# Output of a DFT surrogate for real and hypothetical materials (not first-principles results)

When CaICl (Pnma, no. 62) is calculated with ML-r2SCAN+rVV10 shifted to the HSE06 gap, the direct absorption onset at α = 10 μm⁻¹ is 5.76 eV.
We ran ML-DFT-r2SCAN on PrPd₂Ga (Pnma, no. 62) and found that its imaginary part of the interband dielectric function at 5 eV is 6.87.
When the interface between CoAl (110) and Si-terminated La₂SiO₅ (010) is calculated with ML-r2SCAN+rVV10 (remark: this method failed a lab check), the contact angle (CA) is 129 deg.
We ran ML-DFT-r2SCAN on LaNbNi₂Sn₂ (R3m, no. 160) and found that its estimated direct gap Eg,dir with spin-orbit coupling included is 0.69 eV.
We ran ML-r2SCAN + SOC on MnRbSe4 (P-42c) and found that its k-linear spin-splitting coefficient of the valence band is 0.0726 eV Å.
When Sr₂BaZr₉ (R3̄m, no. 166) is calculated with ML-DFT-r2SCAN, the maximum ρλ over the transport axes is 37.0 ×10⁻¹⁶ Ω m².
When TiTeSe₂O₈ (Aem2, no. 39) is calculated with ML-r2SCAN+rVV10, the crystal density is 4.53 g/cm³.
We ran ML-DFT-r2SCAN on Ca11Fe4Al9 (Cmmm) and found that its mean imaginary part of the interband dielectric function from 800 to 2500 nm is 33.8.